1. SrCrF6 (space group R-3): ML-PBEsol+U electronic permittivity 2.48
2. 1L-MoS2/Ti3C2Cl2: ML-r2SCAN+rVV10 unrelaxed work of separation 0.29 J/m²
3. PuRhN2 (space group Amm2): ML-r2SCAN bulk modulus 180 GPa
4. Hf (space group P6_3/mmc), dilute Sc solute: ML-r2SCAN heat of solution from its element 0.02 eV